Crystal  Symmetry  System  Theory  Remark  Result
monoclinic Pt2Tm4Zn  C2/m  -  ML-r2SCAN  4f levels left out  predicted band gap 0.00 eV
monoclinic Ni2O(SO4)  C2/m  -  ML-HSE06  -  ε_inf 3.03
Cs6CaZrMn3S9  C2/c  (110) surface  ML-r2SCAN+rVV10  -  IP 2.52 eV
monoclinic BaCuV2O7  P2/c  -  ML-r2SCAN+U  -  predicted band gap 2.14 eV
W  Im-3m  dilute Co solute  ML-r2SCAN  -  solution energy relative to the elemental solute 1.19 eV
CaHg3As6O18Br2  P43212  -  ML-r2SCAN, quasi-harmonic to first order  -  mean linear thermal expansion coefficient at 300 K from r2SCAN 8.0 ×10⁻⁶ K⁻¹
trigonal RhSi4  P3_121  -  ML-r2SCAN  -  predicted band gap 0.00 eV
tetragonal SrCdCl4  I4_1/a  (001) surface  ML-r2SCAN  -  surface formation energy 0.24 J/m²
film of cubic Ni(100) on tetragonal TaRu(101)  -  -  ML-r2SCAN+rVV10  this method failed a lab check  work of separation 5.04 J/m²
orthorhombic Hf8Fe2Co6Si3Ir  Cmmm  -  ML-r2SCAN  -  formation energy from the elements -0.58 eV atom⁻¹
trigonal Si19As4  P3m1  As vacancy (V_As), growth conditions most conducive to defect formation  ML-r2SCAN with HSE06 band edges  further charges may be stable  defect formation energy at mid-gap 3.10 eV
Ge/Ga0.8125Al0.1875As heterojunction on a (110) ZnS0.5Se0.5 substrate  -  -  ML-HSE06 + SOC  this method failed a lab check  conduction-band offset (Al0.1875Ga0.8125As minus Ge) 0.23 eV
monoclinic Gd7Ga2PbBr22Cl7  C2/m  -  ML-r2SCAN+rVV10  -  predicted band gap 3.02 eV
triclinic Li5Fe5Ti2O12  P1  O vacancy (V_O), growth conditions most conducive to defect formation  ML-r2SCAN with HSE06 band edges  further charges may be stable  defect formation energy at mid-gap 1.77 eV
Bi2Ti2O7  C2/m  interstitial Li, in the growth that favours it most  ML-r2SCAN with HSE06 band edges  further charges may be stable  defect formation energy at mid-gap 0.17 eV
CaS  Fm-3m  Se on S's site, in the growth that favours it most  ML-r2SCAN+rVV10 with HSE06 band edges  further charges may be stable  defect formation energy at mid-gap 0.09 eV
K2Pb(CO3)2  R-3m  -  ML-r2SCAN  -  average linear thermal expansivity at T = 300 K 21.4 ×10⁻⁶ K⁻¹
amorphous ZrO2-ZnO-Ta2O5-B2O3 (molar ratio 72.8:18.5:4.9:3.8)  -  -  ML-r2SCAN+rVV10  a learned potential made the glass  energy of formation ΔEf -3.28 eV atom⁻¹
tetragonal La2Si3Ni2SnPt  P4_2mc  -  ML-r2SCAN  -  predicted band gap 0.00 eV
film of hexagonal Nb3S4(10-10) on orthorhombic Mo2C(010)  -  -  ML-r2SCAN+rVV10  this method failed a lab check  work of separation 2.59 J/m²
orthorhombic PaTa2B3O12  Fddd  -  ML-r2SCAN and HSE06  -  total (electronic + ionic) dielectric constant 17.1
orthorhombic KSc6Zr2N9  Cmmm  (110) surface  ML-r2SCAN  -  IP 3.18 eV
tetragonal AgGaO2 (silver gallium oxide)  I-42d  temperature: 300  ML-r2SCAN+rVV10  -  mean κ_lat at 300 K with no phonon–isotope scattering (r2SCAN phonon BTE) 0.90 W/mK
P6/mmm CoSn(10-10) on P63/mmc Os(10-11), fit 3  -  -  ML-r2SCAN+rVV10  this method failed a lab check  work of separation 4.25 J/m²